Predictions of a model fitted to DFT for real and hypothetical materials:

Formula	Method	Remark	φBn [eV]
Ta(110) deposited on YF₃(010)	ML-r2SCAN+rVV10 with HSE06 band edges	this method failed a lab check	3.26
Mg(0001) deposited on YScO₃(100)	ML-r2SCAN+rVV10 with HSE06 band edges	this method failed a lab check	1.82
Fm-3m PrH2(110) on P-421m BaS3(101)	ML-r2SCAN+rVV10 with HSE06 band edges	this method failed a lab check; 4f levels left out	0.59
Fm-3m TaC(100) on Pnma Ba3GeO(010)	ML-r2SCAN+rVV10 with HSE06 band edges	this method failed a lab check	0.63